# Estimates from a network trained on simulations for real and hypothetical materials

ML-r2SCAN+rVV10 run on amorphous Ta33Y31Zr21Sc15 oxide (remark: a learned potential made the glass) finished: formation energy = -3.6 eV per atom
ML-r2SCAN+rVV10 with HSE06 band edges run on film of WN(0001) [P6̄m2] on SiO₂(101) [P4₁2₁2] (remark: this method failed a lab check) finished: n-SBH = 3.0 eV
ML-r2SCAN with HSE06 band edges run on full-Heusler TiFe₂Si, P_{Si} center, in the growth regime where the defect forms most readily (remark: further charges may be stable) finished: formation energy with the Fermi level at midgap = 1.5 eV
ML-r²SCAN run on V₂O₅ (space group #12) finished: ε_elec from r2SCAN = 5.2